La₂Mn₂Sn₂Se₃S₃ in Cm
functional: ML-r2SCAN+rVV10
formation energy: -1.4 eV/atom

Cu₄Te₂BrF in I4̄2m
functional: ML-r²SCAN
formation energy: -0.4 eV/atom

C₁₃H₁₀N₂O₄ in Cm
functional: ML-r²SCAN
formation energy: -0.2 eV/atom

Cr₂Hf₃Se₈ (chromium hafnium selenide) in R3̄m
functional: ML-r²SCAN
formation energy: -1.2 eV/atom

Fe-Ru-Ag compound FeRu₅Ag₆ in Immm
functional: ML-r²SCAN
formation energy: 0.2 eV/atom

Cs₂PaF₇ (cesium protactinium fluoride) in C2/c
functional: ML-r²SCAN
formation energy: -3.7 eV/atom

calcium hexaboride (CaB₆) in Pm3̄m
functional: ML-r²SCAN
formation energy: -0.5 eV/atom

C12H10Cl2N2O4Rh in P-1
functional: ML-r2SCAN+rVV10
formation energy: -0.3 eV/atom